Estimates, from a fitted model

# ML-estimated band gap [electron-volts]; ML-estimated bulk modulus [GPa]
Tl₁.₂₅Ag₀.₇₅Se 0.62 33
TlHg5Br11 3.03 16
Sr₂MoO₅ 3.51 70
PTmTe 0.59 67
KB₃PbO₇ 2.84 46
Nb₂PtO₇ (C2/m, monoclinic) 2.13 150
Cs₂NaGeO₆ 4.27 35
Cs₃Sb₁.₄₉Bi₀.₅₁Br₉ 2.42 13
Al₀.₇₃Ga₀.₂₇As 2.18 74
Bi₁.₂Tb₀.₈Se₃ (Pnma, orthorhombic) 0.59 47
Rb₉La₂Ti₃Br₂₇ 2.06 13
La10S0.1Se13.9O (I41/acd) 2.05 68
Te0.6S0.4O2 3.87 39
Ca3Sc3Ag9Sb2S17 1.60 61
Cu₀.₂₂Bi₂Se₂.₉₆P₀.₀₄ 0.69 39
Sm₃Si₄Tl₃Hg₁₂O₂₃ 2.70 75
Rb₃Fe₂P₃S₆O₆ 2.21 25
MgCdHg₂Te₄ 0.85 38
Bi3BrO0.8S3.2 1.24 40
La₃AlSe₆ 2.09 59
MnGeC₂ 1.53 110
SmCd4B3O10 (Cm) 3.73 120
HgCsAsS₄ 2.55 18
Li₀.₈Ag₀.₂NO₂ 2.85 28